* CaMg2Br6 in P-3m1: ML-r²SCAN electron effective mass in the ab plane 0.34 m0
* MnCdMgTe3 in P3m1: ML-r2SCAN+rVV10 electron effective mass in the ab plane 1.27 m0